Estimated by a model fitted to DFT

## Ti₅Si₃(101̄0) on Ar(100)
surrogate r²SCAN+rVV10 results
remark: this method failed a lab check: work of separation
interface separation energy: 0.2 J/m²